{"formula": "tetragonal Hg16B12PdPt3", "sg": "P4/mmm", "case": "(100)-oriented surface", "xc": "ML-PBEsol", "E_surf [J/m2]": 0.46}
{"formula": "K2FeSnTe4", "sg": "I-4", "case": "(101) surface", "xc": "ML-r2SCAN+rVV10", "E_surf [J/m2]": 0.29}